The ML-estimated band-gap energy shown by N3Nd5Se3 is 1.35 electron-volts.

The ML-estimated band-gap energy shown by Rb2NaYI6 is 5.13 electron-volts.

The ML-estimated thermal conductivity k shown by Sn0.22Ca0.78S is 0.0059 W/(cm K).

The ML-estimated band-gap energy shown by ErIn1.5Ga1.5S6 is 3.11 electron-volts.

The ML-estimated static dielectric constant shown by O11Si4Sm2 is 8.9.

The ML-estimated band-gap energy shown by AgBaNdTe3 is 1.38 electron-volts.

The ML-estimated volume per atom shown by K5O4Sn is 19.6 Å³ per atom.

The ML-estimated out-of-plane lattice constant shown by TmZnAgP2 (P-3m1) is 13.96 Å.

The ML-estimated bulk modulus shown by LiO6Rb3Te2 is 30 GPa.

The ML-estimated thermal conductivity k shown by Er3Fe5S7.2Se4.8 is 0.0272 W/(cm K).

The ML-estimated thermal conductivity k shown by Mg2Ni2Sb3 is 0.288 W/(cm K).

The ML-estimated volume per atom shown by BrC9I7Se2 is 26 Å³ per atom.

The ML-estimated formation enthalpy shown by GdSi6 is -0.33 eV/atom.

The ML-estimated band-gap energy shown by AgDy2RbS4 is 3.06 electron-volts.

The ML-estimated volume per atom shown by Co2H2Se9Si11 is 19.2 Å³ per atom.

The ML-estimated volume per atom shown by RbCo0.6Fe0.4O2 is 16.4 Å³ per atom.